Approximate values from a learned model for known or invented materials (not first-principles results)

Within ML-r²SCAN+rVV10, C₁₀H₁₀I₂CdPd₂ [Pnnm, #58] is found to have an electron DOS effective mass of 3.3 m0. Within ML-r2SCAN meta-GGA, Cr₄AlAgO₈ [F4̄3m, #216] is found to have an electron DOS effective mass of 2.39 m0. Within ML-r2SCAN meta-GGA, MnBiAgF₆ [P4₂nm, #102] is found to have an electron DOS effective mass of 2.22 m0. Within ML-r2SCAN meta-GGA, Ag₄Sr₃Ra₉Br₇F₂₁ [Pnma, #62] is found to have an electron DOS effective mass of 0.48 m0.